# Neural-network predictions for real and hypothetical materials (not first-principles results)

Formula, Space group, Method, Result
Li2S4O6·2H2O, C2, ML-r2SCAN meta-GGA, hole mass 4.7 m_e
MgB2O2(OH)4, C2/c, ML-r2SCAN meta-GGA, hole mass 6.3 m_e
tin carbide, R3m, "an ML model of a calculation of effective masses (r²SCAN on HSE06's structure, without spin-orbit coupling)", mean hole mass 0.71 mₑ
C16H6O8Ba2, P2, ML-r²SCAN+rVV10, hole mass 7.4 m_e
Li2B12H12, P21/c, ML-r2SCAN meta-GGA, hole mass 7.8 m_e
Ag2AlBO4, I-4, "ML-HSE06 with spin-orbit coupling where it matters, averaged at 300 K, over all directions", mean hole mass in HSE06 3.7 mₑ
CsSnIO6, P312, ML-r²SCAN+rVV10, hole mass 10.3 m_e
CaMg4Te5, C2/m, ML-r²SCAN+rVV10, hole mass 0.59 m_e
C12H10SnCl2N6S2, P2/c, ML-r²SCAN+rVV10, hole mass 4.4 m_e
VOF3, P21/c, ML-r²SCAN+rVV10, hole mass 17.4 m_e
CaMg2Cd3Pb6Br24, P21, ML-r²SCAN+rVV10, hole mass 3.5 m_e
Sr2Ni3Pd2F15, P1, ML-r²SCAN+U, hole mass 21.4 m_e
Tl2SrSe2, R-3m, ML-r2SCAN meta-GGA, hole mass 0.36 m_e
Be2SiSe4, I-42m, ML-r2SCAN meta-GGA, hole mass 0.68 m_e
Ni11Mn3O16, C2/m, ML-r²SCAN+U, hole mass 3.4 m_e
Ca2Pa3Be6Ge3O20F3, C2/c, ML-r2SCAN meta-GGA, hole mass 4.6 m_e
CoBO3, P6322, ML-r²SCAN+rVV10, hole mass 3.6 m_e
Fr2ZrI6, I-4m2, ML-r²SCAN+rVV10, hole mass 1.24 m_e
K2CuSb, Cmcm, ML-r²SCAN+rVV10, hole mass 2.52 m_e
CsPaGeS4, Pnma, ML-r²SCAN+rVV10, hole mass 1.51 m_e
Na9Gd3Al4Ga2O18, P-1, ML-r2SCAN meta-GGA, hole mass 10.8 m_e
La9In5Bi6O30, R-3, ML-r2SCAN meta-GGA, hole mass 2.61 m_e
AlB3N3O4F13, P-1, ML-r2SCAN meta-GGA, hole mass 24.5 m_e
barium hexafluorogermanate, R-3m, ML-r2SCAN meta-GGA, hole mass 3.5 m_e